Estimates for ideal, clean interfaces

| Crystal | Theory | Remark | Work of interfacial separation [J/m²] |
|---|---|---|---|
| cubic Rb2SnCl6 (111) with a tetragonal TiGa3 (101) overlayer | ML-predicted r2SCAN+rVV10 | this method failed a lab check: work of separation | 0.8 |
| rhombohedral B (10-11) with a hexagonal Pt2B (0001) overlayer | ML-predicted r2SCAN+rVV10 | this method failed a lab check: work of separation | 3.7 |
| tetragonal CuAl2 (211) with a trigonal Ta2C (10-10) overlayer | ML-predicted r2SCAN+rVV10 | - | 4 |
| tetragonal Si3Ge (112) [diamond structure (110)] with a cubic Cu3TaSe4 (110) overlayer | ML-predicted r2SCAN+rVV10 | - | 1 |